Neural-network predictions for real and hypothetical materials (not calculations).

| formula | method | remark | unrelaxed W$_{sep}$ [J m⁻²] |
|---|---|---|---|
| CaCu electrode on HfO$_2$ | ML-r2SCAN meta-GGA | a learned potential made the glass | 2.58 |